Surrogate-model predictions

crystal; symmetry; system; functional; remark; result
4H-SiC; P63mc; interstitial Ni directly beside substitutional Sc on the Si site; ML-HSE06; shallow levels aren't counted; E_C − ε(0/-1) 1.45 eV
silicon; -; substitutional Ag on the Si site immediately neighbouring interstitial F; estimated HSE06; shallow levels aren't counted; transition level below conduction band (0/-1) 0.3 eV
β-Ga2O3; C2/m; Fe_i defect and a single Sb atom replacing Ga side by side; surrogate HSE06; shallow levels aren't counted; +4/+3 transition level relative to the CBM (downward) 2.65 eV
polar orthorhombic HfO2; -; single Na interstitial adjacent to Y on the Hf sublattice; ML-HSE06; shallow levels aren't counted; depth of the +1/0 level below the CBM 5.64 eV